# Surrogate-model predictions for materials that may not exist

TaVNi2IrPd6 in C2/m | ML-DFT-r2SCAN | ħω_p 2.96 eV
Fe(110)/BaO-terminated cubic perovskite-structured BaTiO3(001) | ML-r²SCAN+rVV10 (remark: this method failed a lab check) | interfacial work of separation 0.88 J m⁻²
Rh host with Al solute at T = 600 K | ML-DFT-r2SCAN | GB segregation free energy -0.18 eV
interface of In0.9375Ga0.0625As0.75Sb0.25 with Al0.5Ga0.5As0.375Sb0.625, coherently strained to (001)-oriented AlAs0.6Sb0.4 | ML-HSE06 + spin-orbit coupling (remark: this method failed a lab check) | VBM of In0.9375Ga0.0625As0.75Sb0.25 relative to Al0.5Ga0.5As0.375Sb0.625 0.14 eV
Ga2InTa in P4/mmm | ML-DFT-r2SCAN | estimated band gap 0.00 eV
V2Mg4O9 in P-3c1 | ML-r²SCAN+U | high-frequency dielectric constant ε_∞ 4.55
Bi3In6Cr5Sb2O26 in R3 | ML-DFT-HSE06 | high-frequency dielectric constant ε_∞ 4.90
Ba2Nb6O15(TeO3)2 in C2/m, (31-2) surface, from the bulk band edges | ML-DFT-r2SCAN | valence band maximum below the vacuum level 7.19 eV
Zn5Pt2Rh in I4/mmm | ML-DFT-r2SCAN | ħω_p 5.78 eV
Rh2BiGe in P6_3/mmc | ML-DFT-r2SCAN | estimated band gap 0.00 eV
MgHgF4 in P4/mmm | ML-DFT-HSE06 | estimated band gap 4.17 eV
ScIr deposited on ZnO(10-10) | ML-DFT-r2SCAN | interfacial energy γ -1.84 J m⁻²
NiLa2BaO5 in R-3c | ML-DFT-r2SCAN | CBM effective mass 2.25 m_0
ZrAl2O5(110) in Pmmn | ML-DFT-r2SCAN | valence band maximum below the vacuum level 7.07 eV
BaLiO2 in I4_1/amd | ML-r²SCAN+U+rVV10 | rigidity modulus 30.3 GPa
AsSe2 in C2, F on Se's site | ML-DFT-HSE06 (remark: further charges may be stable) | (0/−1) level relative to the valence band maximum 1.20 eV
film of Fm-3m Rb2PtCl6(110) on I-42d CuInSe2(110) | ML-r²SCAN+rVV10 (remark: this method failed a lab check) | interfacial work of separation 0.26 J m⁻²
Ba5Rb4Cs6I20 in P1 | ML-DFT-r2SCAN | bulk modulus 10.4 GPa
interface of Zn0.125Cd0.875Se0.875Te0.125 with In0.625Al0.375As0.1875P0.8125, coherently strained to (001)-oriented InP | ML-HSE06 + spin-orbit coupling (remark: this method failed a lab check) | CBM of In0.625Al0.375As0.1875P0.8125 relative to Zn0.125Cd0.875Se0.875Te0.125 0.69 eV
NbN(100)/1L-arsenene contact | ML-r²SCAN+rVV10 | unrelaxed separation energy per unit area 1.36 J m⁻²
interface of In0.25Al0.6875Ga0.0625As with InxGa1−xP (x = 0.3125), coherently strained to (001)-oriented In0.5Ga0.5P | ML-HSE06 + spin-orbit coupling (remark: this method failed a lab check) | VBM of In0.25Al0.6875Ga0.0625As relative to In0.3125Ga0.6875P 0.12 eV
Ca8As2S5 in I4/mmm | ML-r²SCAN, quasi-harmonic to first order | r²SCAN orientation-averaged coefficient of linear thermal expansion at 300 K 14.2 10⁻⁶/K
Zr2Si on ZnTe(001) | ML-r²SCAN with HSE06 band edges (remark: this method failed a lab check) | n-type SBH 1.19 eV
Sn2Ni5N(110) in I4/mcm | ML-DFT-r2SCAN | specific surface energy 1.00 J m⁻²